Neural-network predictions for real and hypothetical materials (not simulated directly)

tetragonal Ca2 Mg1 Rh2 [P4/mbm] by ML-r2SCAN => interband contribution to ε2 at 5 eV 3.87
LaCaAl11 [C2/m] by ML-r2SCAN => interband contribution to ε2 at 5 eV 3.81
cubic Bi3 Y4 [I-43d] by ML-r2SCAN+rVV10 => interband contribution to ε2 at 5 eV 10.2
orthorhombic Al8 Ba8 Cu1 Mg16 Pd7 [Pmmm] by ML-r2SCAN => interband contribution to ε2 at 5 eV 3.24
Zr9Re4P [P63/mmc] by ML-r2SCAN => interband contribution to ε2 at 5 eV 11.4
monoclinic Ga1 Mg2 W8 [C2/m] by ML-r2SCAN => interband contribution to ε2 at 5 eV 16.3
monoclinic Ag1 Pd4 Ti1 [C2/m] by ML-r2SCAN => interband contribution to ε2 at 5 eV 5.23
monoclinic Ag1 La3 Sn1 [C2/m] by ML-r2SCAN => interband contribution to ε2 at 5 eV 6.04
Y4ZnTe3 [Pmn21] by ML-r2SCAN => interband contribution to ε2 at 5 eV 8.32
hexagonal Nb6 Sr1 Tl6 [P6/mmm] by ML-r2SCAN => interband contribution to ε2 at 5 eV 9.3
Y7Zn2PtAu5 [I4/mmm] by ML-r2SCAN => interband contribution to ε2 at 5 eV 7.44
monoclinic Li1 Mg2 Mn1 Y2 [Pc] by ML-r2SCAN => interband contribution to ε2 at 5 eV 4.34
tetragonal Au1 V1 Zr2 [P4/mmm] by ML-r2SCAN => interband contribution to ε2 at 5 eV 8.7
monoclinic Rh1 Se3 Te3 Zr2 [P21/m] by ML-r2SCAN => interband contribution to ε2 at 5 eV 8.07
triclinic Cu10 Ge4 Ir9 Pa6 Si6 [P1] by ML-r2SCAN => interband contribution to ε2 at 5 eV 10.7
orthorhombic Fe3 Mo9 Rh6 Te2 W20 [Immm] by ML-r2SCAN => interband contribution to ε2 at 5 eV 16.0
monoclinic Ba1 K2 Pb4 [C2/c] by ML-r2SCAN => interband contribution to ε2 at 5 eV 4.01
cubic Ir1 Sb1 V6 [Pm-3] by ML-r2SCAN => interband contribution to ε2 at 5 eV 10.0
orthorhombic Ge2 La3 Zn3 [Cmcm] by ML-r2SCAN => interband contribution to ε2 at 5 eV 8.8
tetragonal B2 Cu1 Ni2 [P4/mbm] by ML-r2SCAN => interband contribution to ε2 at 5 eV 7.81
Ca3AlZn8Cu [Fmmm] by ML-r2SCAN => interband contribution to ε2 at 5 eV 4.50
tetragonal Ni4 Pt2 Sr1 [P4/m] by ML-r2SCAN => interband contribution to ε2 at 5 eV 5.42
trigonal Al2 Ni2 Si1 [P-3m1] by ML-r2SCAN => interband contribution to ε2 at 5 eV 11.3
rhombohedral Ag2 Ga2 Ir1 [R-3m] by ML-r2SCAN => interband contribution to ε2 at 5 eV 7.65